Learned estimates of DFT results for known or invented materials.

Crystal & Symmetry & System & Functional & Remark & Result \\
\hline
Sr$_2$BaCdAs$_2$Se & R3m, No. 160 & neutral Se vacancy (V$_{Se}$), in the selenium-rich limit & ML-DFT-r2SCAN & - & defect formation energy 5.14 eV \\
Sr$_{12}$SnGe$_3$TeS$_3$ & Pmn2$_1$, No. 31 & - & ML-r²SCAN+rVV10 & - & shear modulus G 23.5 GPa \\
β-Al$_{1.5}$In$_{0.25}$Ga$_{0.25}$O$_3$/β-Al$_{0.5}$In$_{0.25}$Ga$_{1.25}$O$_3$ heterojunction, ($\bar{2}$01) orientation, at the in-plane lattice constant of β-Al$_{0.25}$Ga$_{1.75}$O$_3$ & - & - & an ML model of a dielectric-dependent hybrid+SOC & this method failed a lab check & hole barrier from β-Al$_{1.5}$In$_{0.25}$Ga$_{0.25}$O$_3$ into β-Al$_{0.5}$In$_{0.25}$Ga$_{1.25}$O$_3$ -0.34 eV \\
Cr$_8$Te$_{13}$Se$_{79}$ glass (at.%) & - & - & ML-r²SCAN+rVV10 & a learned potential made the glass & Young modulus 14.9 GPa \\
Hf8In4AgRu3 & R-3m & - & ML-DFT-r2SCAN & - & bulk modulus B 131 GPa \\
(La$_2$O$_3$)$_{0.536}$(TiO$_2$)$_{0.4}$(Y$_2$O$_3$)$_{0.064}$ glass & - & - & ML-r²SCAN+rVV10 & a learned potential made the glass & energy of formation ΔE$_f$ -3.67 eV atom⁻¹ \\
titanium selenide Ti$_5$Se$_8$ & P$\bar{3}$m1, No. 164 & (10$\bar{1}$0) slab & ML-r²SCAN+rVV10 & - & work function Φ 4.85 eV \\
ML HfS$_2$ on a RhTe$_2$ electrode & - & - & ML-r²SCAN+rVV10 with HSE06 band edges & this method failed a lab check & n-type barrier height 0.33 eV \\
YRh in contact with c-BN (001) & - & - & ML-DFT-r2SCAN & - & interfacial energy 2.88 J/m^2 \\
Li$_2$SiF$_6$ & P321, No. 150 & - & ML-G0W0 with spin-orbit coupling & - & estimated E$_g$ 11.26 eV \\
I4mm BaSrTi2O6(100) [perovskite (110)] on R-3c LaAlO3(10-14), fit 2 & - & - & ML-r²SCAN+rVV10 with HSE06 band edges & - & hole barrier from BaSrTi$_2$O$_6$ into LaAlO$_3$ 0.18 eV \\
Pt$_2$CdPb intermetallic & Fm$\bar{3}$m, No. 225 & (110) slab & ML-r²SCAN+rVV10 & - & work function Φ 4.48 eV \\
Al$_{17}$O$_{21}$N$_3$ & P1, No. 1 & neutral O vacancy (V$_{O}$), in the oxygen-rich limit & ML-DFT-r2SCAN & - & defect formation energy 6.77 eV \\
magnesium oxide Mg$_4$O$_9$ & C2/m, No. 12 & - & ML-DFT-r2SCAN & - & shear modulus G 49 GPa \\
indium tantalum oxide InTaO$_4$ & C2/c, No. 15 & - & ML-HSEsol & without LO-TO splitting & highest Γ-point phonon frequency 844 cm^-1 \\
Nb5YSn3 & P63/mcm & - & ML-r²SCAN, quasi-harmonic to first order & - & mean linear thermal expansion coefficient at room temperature from r2SCAN 8.1 ppm/°C \\